In place of calculations or measurements, all entries below give a machine-learned model's estimate of what the named method would yield. Some random noise has been added.

The value we adopt for the ML-HSE06 binding energy (positive if they attract) (between neutral defects) of sulfur on a lattice site neighboring niobium on a lattice site in Si is about 2.5 eV.
If you need the segregation energy (minimum dopant energy over interface sites minus its energy within the semiconductor) for substitutional tin at the interface that Ge(111) forms with Y5Ge3 (remark: an idealized interface), ML-r2SCAN gives -0.3 eV.
The E_b (isolated defects minus complex) for neutral defects obtained with ML-HSE06 for Na on Mg's site next to interstitial Co in MgO (Fm-3m) is 4.4 eV.
ML-r²SCAN+rVV10 predicts the interfacial work of separation for Ag(111)/W-terminated WC(0001) with fluorine at a coverage of 0.86 ML between film and substrate (remark: this method has passed no lab check, and failed one on pairs that react) to be 0.66 J/m2.
In ML-HSE06, the binding energy (positive if they attract) (between neutral defects) associated with the zirconium-chlorine pair (Zrᵢ–Clᵢ) in 2H-tungsten diselenide is 1.6 eV.
